ML-r²SCAN gives Al12ZnCu2Rh in C2/m a reflectance (450 nm) of 72.3 %.

ML-r²SCAN predicts that AlGa6Sn8Ge14Pt49 in P21 has a reflectance (450 nm) of 54.2 %.

ML-r²SCAN predicts that Cs3Ca2LaSi12Ir12 in C2/m has a reflectance (450 nm) of 37.3 %.

ML-r2SCAN+rVV10 gives EuPdZnSb2 in P4/nmm a reflectance (450 nm) of 47.3 %.